Calculated results with some random noise added

approximate HSE06 predicts that a complex of Al in place of one Hf atom and an In atom occupying a Hf site in monoclinic HfO2 (remark: the host may rearrange around Al_Hf–In_Hf(+1); a lower state of Al_Hf–In_Hf(+1) may be missing; the host may rearrange around Al_Hf–In_Hf(0)) has a transition level for +1/0 relative to the VBM of 0.86 eV.